Surrogate-model predictions

When substitutional Zn paired with interstitial Co in cubic diamond (C) is calculated with surrogate HSE06, the binding energy (positive if they attract) (Zn_C(0) + Co_i(+1) → Zn_C–Co_i(+1)) is 2.16 eV. We ran ML-estimated HSE06 on C on O's site next to a vacancy of Al in alpha-Al2O3 [R-3c] and found that its binding energy (positive if they attract) (between neutral defects) is 7.72 eV. We ran ML-estimated HSE06 on a W-on-Hf substitution paired with an O vacancy in HfO2 [Pca21] and found that its binding energy (positive if they attract) (W_Hf(-2) + v_O(0) → W_Hf–v_O(-2)) is 1.58 eV. We ran surrogate HSE06 on a Cl-on-C substitution paired with interstitial Li in 4H-SiC and found that its binding energy (positive if they attract) (Cl_C(-1) + Li_i(+1) + e⁻ → Cl_C–Li_i(-1)) is 1.49 eV.